Estimated by a model fitted to DFT

We ran ML-estimated r2SCAN on interstitially diffusing B [+3] in Y2O3 (Ia-3) (bixbyite) and found that its migration energy is 2.02 eV.
We ran surrogate HSE06 on interstitial O immediately neighbouring substitutional P on the O site in α-Al2O3 (R-3c) and found that its fixed-charge binding energy for P_O(+3) + O_i(0) → P_O–O_i(+3) is 3.54 eV.
When a Mg_Cd substitution paired with a S_Te substitution in zinc-blende CdTe is calculated with ML-HSE06, the binding energy (positive if they attract) (between neutral defects) is 0.21 eV.
We ran estimated r2SCAN on the S_O–V_O complex, q = +2 in zircon, ZrSiO4 and found that its hopping barrier for long-range diffusion is 2.36 eV.
When Ge in interstitial configuration, q = 0 in rutile TiO2 is calculated with ML-predicted r2SCAN, the long-range migration barrier is 0.84 eV.
We ran surrogate HSE06 on a nearest-neighbor pair of zirconium substituting for aluminum and manganese on the aluminum site in wurtzite AlN and found that its defect-pair binding energy for Mn_Al(+1) + Zr_Al(+1) → Mn_Al–Zr_Al(+2) is -0.34 eV.
We ran ML-predicted HSE06 on B at a C site next to a Mg_Si substitution in 4H-SiC (remark: shallow levels aren't counted) and found that its thermodynamic +1/0 level above the valence band is 0.43 eV.
We ran surrogate HSE06 on one Mn atom in an interstitial position as a nearest neighbour of one Zn atom in place of a host O atom in InGaZnO4 (P2/m) (an ordered alloy) (remark: shallow levels aren't counted) and found that its transition level above valence band (+4/+3) is 1.07 eV.
When the Te_O-V_O pair in charge state 0 in bixbyite Sc2O3 is calculated with surrogate r2SCAN, the long-range migration barrier is 3.26 eV.
When the first-neighbour pair formed by an empty Al lattice site and an extra O atom between lattice sites in zinc-blende AlAs is calculated with ML-predicted HSE06 (remark: shallow levels aren't counted), the -2/-3 ionization level above the VBM is 1.68 eV.
We ran ML-HSE06 on Fe on Sn's site next to Sc on Sn's site in alpha-SnO (P4/nmm) and found that its Fermi-level-dependent binding energy at the valence band's top is -0.03 eV.
We ran ML-predicted HSE06 on the Ga_As-Cl_i complex in zinc-blende GaAs and found that its stabilization energy of the pair in Ga_As(-1) + Cl_i(+1) → Ga_As–Cl_i(0) is 1.27 eV.
We ran ML-estimated HSE06 on the 1NN complex of the I-on-N substitution with an extra Be atom between lattice sites in wurtzite GaN and found that its binding energy with pair and constituents neutral is 0.59 eV.
When the Sn_Hf-C_i pair in monoclinic HfO2 (P21/c) is calculated with ML-estimated HSE06, the binding energy (positive if they attract) (Sn_Hf(0) + C_i(+2) → Sn_Hf–C_i(+2)) is 0.57 eV.
When Cr migration by the vacancy mechanism in Ge (Fd-3m) (diamond-cubic, on Ge's site, paired with a vacancy of Ge, charge -1) is calculated with estimated r2SCAN, the migration energy is 0.97 eV.
We ran ML-estimated HSE06 on Ag on Si's site next to interstitial Cr in c-Si and found that its binding energy of the pair in charge state -1 is 1.64 eV.